{"compound": "Tl(0001) on LaAlO3(10−10) (rhombohedral perovskite structure)", "method": "ML-r2SCAN+rVV10", "remark": "this method failed a lab check", "work of separation W_sep [J/m^2]": 0.5}
{"compound": "interface between CuAu (101) and MoN (10−10) (δ-MoN structure)", "method": "ML-r2SCAN+rVV10", "remark": "this method failed a lab check", "work of separation W_sep [J/m^2]": 2.0}
{"compound": "Li(110) on BaWO4(101) (scheelite structure)", "method": "ML-r2SCAN+rVV10", "remark": "this method failed a lab check", "work of separation W_sep [J/m^2]": 0.7}
{"compound": "interface between Co (0001) and SnO2 (100) (rutile structure)", "method": "ML-r2SCAN+rVV10", "remark": "this method failed a lab check", "work of separation W_sep [J/m^2]": 1.9}